Approximate values from a learned model (not simulated directly)

According to ML-DFT-r2SCAN, PrMn₂Ge₂ in I4/mmm has a reflectivity for light of wavelength 650 nm of 48.8 %. According to ML-DFT-r2SCAN, amorphous W65Zr35 (remark: a learned potential made the glass) has an average CN of 12.7. At the ML-DFT-r2SCAN level, Ti₅Co₈Rh₂Zn₅ in I4/mmm shows a Fermi-level spin polarization magnitude of 0.2 %. At the ML-r²SCAN+U and HSE06 level, strontium copper borate (SrCu₂(BO₃)₂) in I4̄2m shows a lattice contribution to the permittivity ε_latt of 4.04. At the ML-DFT-r2SCAN level, Ni7Ge3B2As2Ir6 in F-43m shows a reflectivity for light of wavelength 650 nm of 55.7 %. According to ML-r²SCAN+rVV10, P4/mmm TiAl(110) on P-3m1 TiTe2(0001) has a junction contact potential of -0.87 eV. At the ML-r²SCAN+rVV10 with HSE06 band edges level, GaAs(110) deposited on ZnTiO₃(0001) shows a CBO (film − the substrate) of -0.78 eV. At the ML-DFT-HSE06 level, SrSn(SO₄)₃ in R3c shows an estimated spin-orbit-corrected direct band-gap energy of 4.85 eV. According to ML-r²SCAN and r²SCAN+rVV10, magnesium selenide (MgSe) in P3₂21 has an electronic zero-frequency reflectivity R(0) of 0.138. According to ML-DFT-r2SCAN, CdLa₃Pt₂ in Pmc2₁ has a ρλ along the most favorable axis of 21.3 ×10⁻¹⁶ Ω m². At the ML-DFT-r2SCAN level, Fe₅Ge₇ in P6₃/mcm shows a reflectivity for light of wavelength 650 nm of 54.0 %. According to ML-r²SCAN with HSE06 band edges, the point defect F_S in BaPd₂S₄ in P2₁/m (remark: further charges may be stable) has an E_CBM - E(+1/0) of 1.43 eV. At the ML-r²SCAN+U+rVV10 level, K₆Fe₃Br₁₀Cl₅ in Cmm2 shows an energy separation to the next valence band of the same spin of 0.011 eV. At the ML-r²SCAN+rVV10 level, lanthanum trialuminide (LaAl₃) in Pm3̄m shows a volume per atom of 22.1 Å³/atom. According to ML-DFT-r2SCAN, W₆Co₅Rh in Immm has an unscreened free-carrier plasma energy ħω_p of 5.12 eV. At the ML-DFT-r2SCAN level, the (010) face of CdHg₄Te₄S in Imm2 shows a scalar surface stress ½ Tr f (positive if tensile) of 0.27 N/m.